Rough figures, taken from calculations and perturbed at random.

[approximate DFT (r2SCAN)] The upper bound to the energy barrier for migration in three dimensions for migration of the Mo interstitial in WSe2 (tungsten(IV) selenide) (P63/mmc, No. 194, bulk 2H, 2+ charge state, unpaired electrons: 4) (remark: r2SCAN's barrier changed by -0.13 eV from the smaller supercell to the larger, so it may not be converged in the cell's size) is 2.96 eV.
Estimated upper bound to the energy barrier for migration in three dimensions for vanadium migration by the interstitial mechanism in ZnO (P63mc, wurtzite, charge +2, unpaired electrons: 3) (remark: In r2SCAN a form with the displaced host atom further from the guest, or the host further rearranged, lies up to 0.2 eV below the lowest compact form; At the lowest form or the saddle a carrier is only weakly bound, and spreads over much of the supercell) (approximate DFT (r2SCAN)): 1.12 eV.
Next is migration of the Mo interstitial in GeO2 (germanium(IV) oxide) (P3121, No. 152, α-quartz, 2+ charge state, unpaired electrons: 2), where approximate DFT (r2SCAN) puts the upper bound to the energy barrier for migration in three dimensions at 1.68 eV.
Approximate DFT (r2SCAN) | Vac(Ga)-mediated Ge(Ga) diffusion in Ga2O3 (gallium sesquioxide) (C2/m, No. 12, β-phase, 2- charge state) | upper-bound estimate of the (0 0 1) in-plane migration energy barrier | about 3.28 eV
If approximate DFT (r2SCAN) is used for Vac(Zn)-mediated Al(Zn) diffusion in ZnO (zinc monoxide) (1- charge state), the resulting upper bound to the energy barrier for migration in three dimensions is 2.00 eV.
Based on approximate DFT (r2SCAN), the upper bound to the energy barrier for migration in three dimensions for Mg migration by the interstitial mechanism in TiO2 (P42/mnm, rutile, charge +2) is estimated at 0.49 eV.
Entry for migration of the Zr interstitial in HfO2 (hafnium(IV) oxide) (P21/c, No. 14, monoclinic, 2+ charge state): approximate DFT (r2SCAN) upper-bound estimate of the (0 1 0) in-plane migration energy barrier = 2.35 eV.
The entry for Vac(O)-mediated C(O) diffusion in HfO2 (hafnium(IV) oxide) (Pca21, No. 29, polar orthorhombic, 2- charge state) records the approximate DFT (r2SCAN) upper bound to the energy barrier for migration in three dimensions as about 2.58 eV.
